Output of a DFT surrogate for known or invented materials:

crystal; symmetry; theory; elastic tensor component C12 [GPa]
CoRh2Ni; P4/mmm; ML-r²SCAN; 160